# Estimates from a network trained on simulations for real and hypothetical materials (not simulated directly)

We ran ML-r2SCAN on skutterudite IrAs₃ and found that its ε_inf is 16.3. When Sr₃Gd(BO₃)₃ (space group #148) is calculated with ML-HSE06, the ε_inf is 2.93. We ran ML-r2SCAN on the sodium barium bismuth oxide NaBa₃BiO₆ (space group #167) and found that its ε_inf is 3.93. We ran ML-HSE06 on MgCrO4 (space group Cmcm) and found that its ε_inf is 3.46. When HfOSCl₆ (space group #14) is calculated with ML-HSE06, the ε_inf is 3.01. When BaCaMgAs2 (space group R3c) is calculated with ML-HSE06, the ε_inf is 7.85. We ran ML-r2SCAN on the barium calcium oxide Ba₂CaO₃ (space group #164) and found that its r2SCAN electronic dielectric constant is 3.87. We ran ML-r2SCAN on BaLaScZrO6 (space group P21/m) and found that its r2SCAN electronic dielectric constant is 4.59. We ran ML-r2SCAN on Na₃PaGe₂S₆ (space group #12) and found that its r2SCAN electronic dielectric constant is 6.74. We ran ML-r2SCAN on Hf3S6Br2Cl4 (space group Pmmn) and found that its r2SCAN electronic dielectric constant is 4.33. We ran ML-HSE06 on the barium strontium aluminum telluride BaSrAl₄Te₈ (space group #71) and found that its ε_inf is 6.52. We ran ML-HSE06 on Cr₃MoO₃F₃ (space group #146) and found that its ε_inf is 4.60.